Predictions of a model fitted to DFT for known or invented materials (not calculations)

ML-DFT (r2SCAN) predicts that the (110) surface of Ba2Cu3TiS6 (C2/c) has an occupied surface-state energy referenced to the valence band top of 0.20 eV.
ML-DFT (r2SCAN) predicts that the (11-20) surface of Ga(SeO4)F (R3m) has an occupied surface-state energy referenced to the valence band top of 1.0 eV.
ML-DFT (r2SCAN) predicts that monoclinic As1 B1 O4(001) surface (#14) has an occupied surface-state energy referenced to the valence band top of 0.9 eV.
ML-DFT (r2SCAN) predicts that monoclinic Na2 O4 Si1 Zn1(010) surface (#7) has an occupied surface-state energy referenced to the valence band top of 0.32 eV.
ML-r2SCAN+rVV10 gives tetragonal Cl10 O1 Rb4 Ru2(101) surface (#139) an occupied surface-state energy referenced to the valence band top of 0.12 eV.
ML-DFT (r2SCAN) predicts that the (0001) surface of K2Sn(SO4)2 (R-3m) has an occupied surface-state energy referenced to the valence band top of 0.14 eV.
ML-DFT (r2SCAN) gives alpha-Sr2Cu(BO3)2(001) surface an occupied surface-state energy referenced to the valence band top of 0.21 eV.
ML-r2SCAN+U gives the (01-12) face of rhombohedral SmAgO2 (samarium silver oxide) (#166) an occupied surface-state energy referenced to the valence band top of 0.22 eV.